# A fitted model's guesses for known or invented materials

ML-r²SCAN+rVV10 with HSE06 band edges run on zirconium silicon selenide/ML h-BN (remark: this method failed a lab check) finished: electron injection barrier = 3.78 eV
ML-DFT-r2SCAN run on C8H24N4O20P4 [P-1] (remark: without LO-TO splitting) finished: ω_max(Γ) = 3437 cm⁻¹